Estimated by a model fitted to DFT

ML-estimated r²SCAN+rVV10 run on R-3 Pd20Te7(11-20) with a Pm-3m TmIn3(110) overlayer finished: work per unit area to separate the interface into two free surfaces = 2.59 J/m^2
ML-estimated r²SCAN+rVV10 run on R-3m Tl2O(0001) with a Fm-3m NbN(100) overlayer (remark: this method failed a lab check: work of separation) finished: work per unit area to separate the interface into two free surfaces = 0.9 J/m^2
ML-estimated r²SCAN+rVV10 run on Pnma SrV2O6(001) with a P-3m1 SnS2(0001) overlayer finished: work per unit area to separate the interface into two free surfaces = 0.22 J/m^2
ML-estimated r²SCAN+rVV10 run on P6_3/mmc AgCoO2(0001) with a Fm-3m KI(100) overlayer finished: work per unit area to separate the interface into two free surfaces = 0.75 J/m^2
ML-estimated r²SCAN+rVV10 run on R-3c AlF3(0001) with a Pbcn FeAl3Si2(110) overlayer (remark: this method failed a lab check: work of separation) finished: work per unit area to separate the interface into two free surfaces = 0.91 J/m^2
ML-estimated r²SCAN+rVV10 run on F-43m CuCl(110) with a Pm-3n Nb3Au(110) overlayer (remark: this method failed a lab check: work of separation) finished: work per unit area to separate the interface into two free surfaces = 2.73 J/m^2
ML-estimated r²SCAN+rVV10 run on Fm-3m Al(100) with a C2/m TiO(20-1) overlayer finished: work per unit area to separate the interface into two free surfaces = 1.89 J/m^2
ML-estimated r²SCAN+rVV10 run on Fm-3m LiBr(100) with a P4/mbm V3B2(201) overlayer (remark: this method failed a lab check: work of separation) finished: work per unit area to separate the interface into two free surfaces = 0.68 J/m^2
ML-estimated r²SCAN+rVV10 run on P4/nmm HfSiS(001) on I41md TaAs(001) finished: work per unit area to separate the interface into two free surfaces = 3.19 J/m^2
ML-estimated r²SCAN+rVV10 run on I4/mmm HfH2(101) with a P4_2/mnm IrO2(101) overlayer finished: work per unit area to separate the interface into two free surfaces = 4.39 J/m^2
ML-estimated r²SCAN+rVV10 run on TiO2(001) (anatase structure)/CuAu(101) interface (remark: this method failed a lab check: a work of adhesion's change between two substrates) finished: reversible work per unit area to separate the interface into two free surfaces = 0.87 J/m^2
ML-estimated r²SCAN+rVV10 run on Sc-terminated ScB2(0001) (aluminium diboride structure)/Pd(111) interface (remark: this method has passed no lab check, and failed one on pairs that react) finished: reversible work per unit area to separate the interface into two free surfaces = 5 J/m^2
ML-estimated r²SCAN+rVV10 run on I4/mmm MoSi2(110) with a P4_2/mnm CoGa3(111) overlayer finished: work per unit area to separate the interface into two free surfaces = 2.62 J/m^2
ML-estimated r²SCAN+rVV10 run on R-3c LaCuO3(01-12) with an Im-3m Mo(111) overlayer finished: work per unit area to separate the interface into two free surfaces = 5.88 J/m^2
ML-estimated r²SCAN+rVV10 run on Pm-3n Cr3Si(110) with a P4/mmm TaRu(101) overlayer finished: work per unit area to separate the interface into two free surfaces = 5.53 J/m^2
ML-estimated r²SCAN+rVV10 run on P6_3/mmc Er(0001) with a Pm-3m RuAl(110) overlayer finished: work per unit area to separate the interface into two free surfaces = 3.82 J/m^2
ML-estimated r²SCAN+rVV10 run on InTaO4(010) (wolframite structure)/Pd(111) interface (remark: this method failed a lab check: a work of adhesion's change between two substrates) finished: reversible work per unit area to separate the interface into two free surfaces = 1.42 J/m^2
ML-estimated r²SCAN+rVV10 run on P6/mmm ZrB2(0001) with a P4/mmm TiAl(110) overlayer finished: work per unit area to separate the interface into two free surfaces = 5.34 J/m^2
ML-estimated r²SCAN+rVV10 run on I4/mcm W5Si3(110) with a P6_3/mmc Ru(10-10) overlayer finished: work per unit area to separate the interface into two free surfaces = 5.26 J/m^2
ML-estimated r²SCAN+rVV10 run on Pa-3 RuTe2(111) with a Fd-3m HfW2(111) overlayer (remark: this method failed a lab check: work of separation) finished: work per unit area to separate the interface into two free surfaces = 3.77 J/m^2
ML-estimated r²SCAN+rVV10 run on Pnna BiNbO4(010) with a P6/mmm YCo5(0001) overlayer (remark: this method failed a lab check: work of separation) finished: work per unit area to separate the interface into two free surfaces = 1.28 J/m^2
ML-estimated r²SCAN+rVV10 run on F-43m CuI(111)A with a Fm-3m Ag(111) overlayer (remark: this method failed a lab check: work of separation) finished: work per unit area to separate the interface into two free surfaces = 0.68 J/m^2
ML-estimated r²SCAN+rVV10 run on P6_3/mmc Ru(10-11) with a P6/mmm SrAg5(11-21) overlayer finished: work per unit area to separate the interface into two free surfaces = 2.79 J/m^2
ML-estimated r²SCAN+rVV10 run on P6/mmm NbB2(10-11) with a Cmcm YGe(010) overlayer finished: work per unit area to separate the interface into two free surfaces = 2.69 J/m^2